Formula; Space group; Case; Theory; Remark; Result
amorphous W46Sn40Hf7Si7 oxide; -; -; ML-r2SCAN with HSE06's shift; "a learned potential made the glass; this method failed a lab check"; estimated Tauc gap 4.0 eV
TcGa2Sn; P21/c; (101) surface; ML-r²SCAN; -; surface energy 1.2 J/m²
cubic Si(111) with a cubic KMgF3(100) overlayer; -; -; ML-r2SCAN+rVV10 with HSE06 band edges; -; valence offset (film less substrate) -5.3 eV
amorphous Ge29As12Se59; -; -; ML-r2SCAN+rVV10; a learned potential made the glass; Young's modulus 19 GPa
ZnCdSi2N4; Pmn2_1, orthorhombic; -; ML-HSE06 with spin-orbit coupling where it matters; -; mean electron effective mass 0.3 electron masses
Y2Ru3Si4; P2_1/c, monoclinic; -; ML-r²SCAN; -; estimated band gap 0.0 eV
Ra4As2O; I4/mmm, tetragonal; -; ML-r²SCAN; -; bulk modulus 37 GPa
δ-strontium metasilicate; -; Sr vacancy diffusion, ion charge: 2, path: the easiest; ML-r2SCAN+U on a learned potential's paths; -; migration barrier 1.5 eV